<!-- SiB2Os5 ML-estimated electrical resistivity: 63 μΩ cm -->
Lab notebook, p. 12: FeSi3Ir, ML-estimated specific electrical resistance = 120 μΩ cm